Estimates from a network trained on simulations for materials that may not exist (not simulated directly)

[ML-r²SCAN] NaLa4Mn2NbS11 (C2/m, #12): phonon contribution to the Helmholtz free energy (T = 100 K) = 29 meV atom⁻¹
[ML-r²SCAN] ScNbO4 (Pnc2): wavenumber of the most intense infrared band = 460 cm-1
[ML-r²SCAN] Eu4BiSb5N3 (I-43d, #220): net spin moment = 1.80 Bohr magnetons per atom
[ML-r²SCAN] sodium manganese dioxide (P6_3/mmc, #194), (10-10) facet: estimated surface gap = 1.1 eV
[ML-r²SCAN] Sr2CdAg4Sn3 (P-4m2, #115): density of states at the Fermi level = 0.41 per eV per atom
[ML-r²SCAN] ScRhPdSn2 (P1, #1): solar energy absorption of an opaque layer = 46 %
[ML-r2SCAN+rVV10] Fe3Al (110) with an Ag (100) overlayer: contact potential Vc = -0.5 eV
[ML-r2SCAN+rVV10 and HSE06] SnMnGa4Se8 (P-4, #81): linear birefringence = 0.04
[ML-r²SCAN] Y2PdZn (P2_1/m, #11): speed of longitudinal sound waves = 4.0 km s⁻¹
[ML-r2SCAN shifted to the HSE06 gap] SrMgPdF6 (P312, #149): direct-transition absorption onset at α = 1 × 10⁴ cm⁻¹ = 4.6 eV
[ML-r2SCAN+U] CaAlSnSbO6 (Pmmn): zone-center wavenumber νLO of the highest longitudinal mode = 904 cm-1
[ML-DD-r2SCANH with spin-orbit coupling] AgSc2TaTe2O10 (P-1): DD-r²SCANH Eg(min. direct) − Eg(fundamental) = 0.07 eV
[ML-r2SCAN+rVV10] ZnLa6Te10 (R-3m, #166), absolute temperature 300 K: percentage contribution of four-phonon processes to the scattering of heat-carrying phonons = 11
[ML-r2SCAN+rVV10, against HSE06's band edges] AsSe2 (C2/m, #12), Ir_As: min(ET − EV, EC − ET) for the deepest defect level = 0.40 eV
[ML-r²SCAN] Au2MgSiS4 (I-42m): Debye temp. = 209 K
[ML-r²SCAN] Al4In3Co2SnRu6 (I23, #197): speed of longitudinal sound waves = 5.5 km s⁻¹
[ML-r2SCAN+rVV10 shifted to the HSE06 gap] C6H12N6O10Zn (P1, #1): estimated offset of the absorption onset above the band gap = 0.05 eV
[ML-r²SCAN] W3Mn2Cr3 (P2_1/m, #11): elastic modulus c33 = 334 GPa
[ML-r2SCAN shifted to the HSE06 gap] La3InO6 (Ia-3, #206): direct-transition absorption onset at α = 1 × 10⁴ cm⁻¹ = 3.8 eV
[ML-r2SCAN with HSE06 band edges] hafnia (P4_2/nmc, #137), C_O, Δμ at the growth limit of lowest defect ΔHf (remark: further charges may be stable): E_f(q = 0, EF = E_VBM) = 4.1 eV
[ML-r²SCAN] Sc6ZnInGa4 (P4_2/mcm, #132): unscreened intraband plasma energy = 3.0 eV
[ML-r2SCAN + SOC] CdGa2TiAs4 (I-42m, #121): linear-in-k valence-band spin-splitting parameter = 0.152 eV Å
[ML-r²SCAN] BaSrSnO4 (Cmcm, #63): energy separation between the two highest valence bands = 0.01 eV
[ML-r²SCAN] Sc2ZrPdLa2Al3 (Amm2, #38): absorptive part of the interband relative permittivity at 1 eV = 38